# Machine-learning estimates for real and hypothetical materials (not simulated directly)

ML-r2SCAN+rVV10 with HSE06 band edges predicts that BaZrO<sub>3</sub>(100) [Pm-3m] deposited on Pb<sub>2</sub>OClF(010) [Cmme] has a valence band discontinuity ΔE<sub>v</sub> (positive if higher in BaZrO<sub>3</sub>) of 0.8 eV.
ML-DFT-HSE06 gives Br14 Ge1 In4 Rb2 Sc4 (space group I4mm) an estimated band gap of 2.2 eV.
ML-r2SCAN+U predicts that Bi1 Mn2 O6 Sr1 (space group Cm) (remark: without LO-TO splitting) has an ω<sub>max</sub>(Γ) of 604 cm⁻¹.
ML-r2SCAN+rVV10 with HSE06 band edges gives R-3m CuInO2(11-20) on P42/mnm TiO2(100) a valence band discontinuity ΔE<sub>v</sub> (positive if higher in CuInO<sub>2</sub>) of 1.8 eV.
an ML model of the study of adsorption in HSE06+D4 (starting from r2SCAN's structures) predicts that Cd1 Li2 O8 Pt1 Ti2 (010) (space group P2<sub>1</sub>2<sub>1</sub>2<sub>1</sub>) has an E<sub>ads</sub> of H<sub>2</sub>O (HSE06+D4) of -1.4 eV.
ML-r2SCAN+rVV10 with HSE06 band edges gives F-43m ErAuSn(100) on I-42d CuGaSe2(101), fit 2 (remark: 4f levels left out) a valence band discontinuity ΔE<sub>v</sub> (positive if higher in ErAuSn) of 1.0 eV.
ML-r2SCAN+rVV10 with HSE06 band edges gives I-42d SiO2(100) on Pbcn MgNb2O6(010) a valence band discontinuity ΔE<sub>v</sub> (positive if higher in SiO<sub>2</sub>) of -0.3 eV.
ML-r2SCAN+rVV10 with HSE06 band edges gives Re at the Mo position (Re<sub>Mo</sub>) in Mo1 S2 (space group P6<sub>3</sub>/mmc) (remark: further charges may be stable) a (+/0) thermodynamic transition level above the valence band edge of 1.1 eV.
ML-r2SCAN+rVV10 gives Ca3 Se2 Te1 (space group Pmmn) a formation energy per atom of -2.2 eV per atom.
ML-PBEsol with spin–orbit coupling predicts that Al3 Hf4 (space group P6/mmm) has a ρ(300 K) of 22 μΩ·cm.
ML-HSE06 on a learned potential's paths predicts that Sr migration by the interstitial mechanism in SrTiGe3O9 (space group P-6c2) (charge: 2, path: the easiest) has an E<sub>m</sub> of 1.9 eV.
ML-HSE06 with spin-orbit coupling where it matters, over all directions gives As2 Cu1 Li3 Se2 (space group P1) an electron band mass of 0.4 m_e.
ML-r2SCAN and r2SCAN+rVV10 predicts that Zr2TiS6 (space group C2/m) has an optical permittivity ε<sub>opt</sub> of 10.
ML-DFT-r2SCAN predicts that a neutral O vacancy in Pr2B4O8ICl (space group P1) (O-rich) has a defect formation enthalpy ΔH<sub>f</sub> of 6.3 eV.
an ML model of a dielectric-dependent hybrid with spin–orbit coupling gives the BiScO<sub>3</sub>/Y<sub>x</sub>Bi<sub>1−x</sub>ScO<sub>3</sub> (x = 0.5) heterojunction, coherently strained to (001)-oriented KNbO<sub>3</sub> (remark: this method failed a lab check) a valence band discontinuity ΔE<sub>v</sub> (positive if higher in BiScO<sub>3</sub>) of -0.1 eV.
ML-r2SCAN with HSE06 band edges gives La on Sr's site in SrMg3SiN4 (space group I41/a) (remark: further charges may be stable) a (+/0) thermodynamic transition level above the valence band edge of 3.4 eV.
ML-r2SCAN+rVV10 gives Cs6 I18 Lu2 Rb2 Te1 (space group P2<sub>1</sub>) an electron band mass of 2.7 m_e.
ML-DFT-r2SCAN gives Mo3 N5 Sc1 V4 (space group F-43m) an estimated band gap of 0.0 eV.
ML-DFT-r2SCAN predicts that the Pt host with Al solute at T = 650 K has a grain boundary segregation free energy of 0.0 eV.
ML-DFT-r2SCAN predicts that a-Hf<sub>0.88</sub>Pb<sub>0.12</sub>O<sub>1.88</sub> (remark: a learned potential made the glass) has an ε<sub>s</sub> of 20.
ML-DFT-r2SCAN predicts that Ga8 Re1 Ta8 Ti1 (001) (space group P4mm) has a γ<sub>surf</sub> of 1.5 J/m².
ML-DFT-HSE06 predicts that Sr on Cs's site in Cs3ZnH5 (space group I4/mcm) (remark: further charges may be stable) has a (+/0) thermodynamic transition level above the valence band edge of 3.5 eV.
ML-r2SCAN+rVV10 gives amorphous Hf76P24 oxide (remark: a learned potential made the glass) an elastic modulus of 112 GPa.
ML-r2SCAN with HSE06 band edges predicts that a vacant Ag site (Va<sub>Ag</sub>) in Ag5 F1 O16 Pr4 Te4 (space group I-4) (remark: further charges may be stable; 4f levels left out) has a (0/-) thermodynamic transition level above the valence band edge of 0.8 eV.
ML-DFT-r2SCAN gives ordered Mg<sub>0.25</sub>Zn<sub>0.75</sub>S (space group I4/mmm) (temperature: 300) a mean κ<sub>lat</sub> at room temperature with no phonon–isotope scattering (r2SCAN phonon BTE) of 4 W/m-K.
ML-DFT-r2SCAN predicts that Bi3 Li4 (001) (space group Pmmm) has an adsorption energy E<sub>ads</sub> of F at the r2SCAN level of -1.9 eV.
ML-r2SCAN+rVV10 gives Na(110) [Im-3m] deposited on Ca<sub>3</sub>SiO(110) [Pnma] (remark: this method failed a lab check) a work of separation per unit area of 0.7 J/m².
ML-r2SCAN+U gives Fr2Tl4CrC2F15 (space group R3m) (remark: without LO-TO splitting) an ω<sub>max</sub>(Γ) of 1280 cm⁻¹.
ML-r2SCAN+rVV10 with HSE06 band edges predicts that monolayer WSSe (Se side down) on Cu(100) (remark: this method failed a lab check) has an electron Schottky barrier of 0.9 eV.
ML-DFT-r2SCAN predicts that N1 Sc3 (01-11) (space group R3m) has a γ<sub>surf</sub> of 1.4 J/m².
ML-DFT-r2SCAN predicts that a dilute Au solute in Rh (space group Fm-3m) has a solution enthalpy referenced to the pure solute element of 0.8 eV.
ML-DFT-r2SCAN predicts that Au7 Ca9 In7 Mg8 Rh2 (space group P1) has an estimated band gap of 0.0 eV.